* cadmium diarsenide (P43212), S(As) defect: ML-r2SCAN with HSE06 band edges (remark: further charges may be stable) transition level ε(-/0) measured from the VBM 1.28 eV
* Ca3BiAsS3 (P-1), P(S) defect: ML-r2SCAN+rVV10 with HSE06 band edges (remark: further charges may be stable) transition level ε(-/0) measured from the VBM 0.00 eV
* K3Sc3HfS8 (R-3m), Nb(Hf) defect: ML-hybrid DFT (HSE06) (remark: further charges may be stable) transition level ε(-/0) measured from the VBM 2.19 eV
* yttrium molybdate (Pba2), C(O) defect: ML-r2SCAN with HSE06 band edges (remark: further charges may be stable) transition level ε(-/0) measured from the VBM 3.72 eV
* hexagonal magnesium boron nitride, Li(Mg) defect: ML-DD-RSH-CAM (remark: further charges may be stable) transition level ε(-/0) measured from the VBM 1.73 eV
* Mg2Ge (Fm-3m), V on Mg's site: ML-hybrid DFT (HSE06) (remark: further charges may be stable) transition level ε(-/0) measured from the VBM 0.59 eV
* CaIn2Se4 (Fddd), Se vacancy: ML-r2SCAN with HSE06 band edges (remark: further charges may be stable) transition level ε(-/0) measured from the VBM 2.33 eV
* BaErCuS3 (Cmcm), V(Er) defect: ML-r2SCAN with HSE06 band edges (remark: further charges may be stable; 4f levels left out) transition level ε(-/0) measured from the VBM 0.29 eV
* germanium disulfide (P42/nmc), Yb(Ge) defect: ML-hybrid DFT (HSE06) (remark: further charges may be stable) transition level ε(-/0) measured from the VBM 0.58 eV
* Ba2VN3 (Cmce), C on N's site: ML-hybrid DFT (HSE06) (remark: further charges may be stable) transition level ε(-/0) measured from the VBM 0.99 eV
* ZnCoPt2O6 (Cmmm), Co(Zn) defect: ML-r2SCAN with HSE06 band edges (remark: further charges may be stable) transition level ε(-/0) measured from the VBM 2.36 eV
* GaAl2P3 (Cc), Mg on Ga's site: ML-DD-RSH-CAM (remark: further charges may be stable) transition level ε(-/0) measured from the VBM 0.09 eV
* BaBiO2Cl (Cmcm), V(O) defect: ML-r2SCAN with HSE06 band edges (remark: further charges may be stable) transition level ε(-/0) measured from the VBM 3.82 eV
* ordered GaSb0.5As0.5 (I-42d), Mg(Ga) defect: ML-r2SCAN+rVV10 with HSE06 band edges (remark: further charges may be stable) transition level ε(-/0) measured from the VBM 0.01 eV
* BaSi4O9 (P-6c2), Na(Ba) defect: ML-r2SCAN with HSE06 band edges (remark: further charges may be stable) transition level ε(-/0) measured from the VBM 1.35 eV
* YMgScO4 (Pnma), V(Mg) defect: ML-r2SCAN with HSE06 band edges (remark: further charges may be stable) transition level ε(-/0) measured from the VBM 0.99 eV
* copper aluminum oxide (P63/mmc), H(i) defect: ML-DD-RSH-CAM (remark: further charges may be stable) transition level ε(-/0) measured from the VBM 3.02 eV
* BeSe (F-43m), Li on Be's site: ML-r2SCAN with HSE06 band edges (remark: further charges may be stable) transition level ε(-/0) measured from the VBM 0.49 eV
* BiSc7Se12 (C2/m), V(Se) defect: ML-r2SCAN+rVV10 with HSE06 band edges (remark: further charges may be stable) transition level ε(-/0) measured from the VBM 1.53 eV
* Cu6TaNbSe8 (F-43m), W(Nb) defect: ML-r2SCAN with HSE06 band edges (remark: further charges may be stable) transition level ε(-/0) measured from the VBM 2.22 eV
* tellurium dioxide (Fdd2), Mo(Te) defect: ML-r2SCAN with HSE06 band edges (remark: further charges may be stable) transition level ε(-/0) measured from the VBM 3.01 eV
* Na2MnSe2 (Ibam), V(Na) defect: ML-hybrid DFT (HSE06) (remark: further charges may be stable) transition level ε(-/0) measured from the VBM 0.38 eV
* Si2ON2 (Cmc21), N vacancy: ML-DD-RSH-CAM (remark: further charges may be stable) transition level ε(-/0) measured from the VBM 4.81 eV
* BaGeSiS4 (P21/m), Pr(Ba) defect: ML-r2SCAN+rVV10 with HSE06 band edges (remark: further charges may be stable; 4f levels left out) transition level ε(-/0) measured from the VBM 2.88 eV
* SrMg2Bi2 (P-3m1), Li(Mg) defect: ML-r2SCAN+rVV10 with HSE06 band edges (remark: further charges may be stable) transition level ε(-/0) measured from the VBM 0.01 eV
* Na2PtSe2 (Cmc21), N(Se) defect: ML-DD-RSH-CAM (remark: further charges may be stable) transition level ε(-/0) measured from the VBM 1.93 eV
* beryllium telluride (P63mc), Li(Be) defect: ML-r2SCAN with HSE06 band edges (remark: further charges may be stable) transition level ε(-/0) measured from the VBM 0.09 eV
* BaZn(BO3)F (P-6), K(Ba) defect: ML-r2SCAN with HSE06 band edges (remark: further charges may be stable) transition level ε(-/0) measured from the VBM 1.17 eV
* Mg2IrH5 (I4mm), V(Mg) defect: ML-r2SCAN with HSE06 band edges (remark: further charges may be stable) transition level ε(-/0) measured from the VBM 0.25 eV
* copper zinc germanium selenide (I-42m), Y(Zn) defect: ML-hybrid DFT (HSE06) (remark: further charges may be stable) transition level ε(-/0) measured from the VBM 0.94 eV
* Be6Ge3S4O8 (Pc), N(Ge) defect: ML-r2SCAN with HSE06 band edges (remark: further charges may be stable) transition level ε(-/0) measured from the VBM 2.27 eV
* ErAl7N8 (Cm), Sc(Er) defect: ML-hybrid DFT (HSE06) (remark: further charges may be stable; 4f levels left out) transition level ε(-/0) measured from the VBM 4.64 eV